# Output of a DFT surrogate (not calculations)

formula & symmetry & method & remark & result \\
\hline
Sn3As2S6 & P-3 & ML-r2SCAN+rVV10 & - & estimated V(dE_g/dV) 2.59 eV \\
KGeON & Pca21 & ML-r²SCAN & - & absolute hydrostatic piezoelectric constant d_h 0.48 pC/N \\
Y3Al2RhO9 & P-3m1 & ML-r²SCAN & - & estimated direct gap E_g,dir with spin-orbit coupling included 2.51 eV \\
stannite copper cadmium germanium sulfide & - & ML-r²SCAN & - & absolute hydrostatic piezoelectric constant d_h 0.07 pC/N \\
amorphous SiC:H (42 at.% Si, 19 at.% C and 39 at.% H, 2.361 g/cc) & - & ML-r2SCAN with HSE06's shift & a learned potential made the glass; this method failed a lab check & refractive index at a wavelength of 633 nm 2.98 \\
MgZn10SnSe8S8 & P-4m2 & ML-r2SCAN+rVV10 & - & wavelength at the reflectance minimum 569 nm \\
InTaV6 & P4/mmm & ML-r²SCAN & - & shear sound velocity 2.75 km/s \\
BaDy2Se4 & Pnma & ML-r2SCAN+rVV10 shifted to the HSE06 gap & - & refractive index n (λ → ∞) 2.49 \\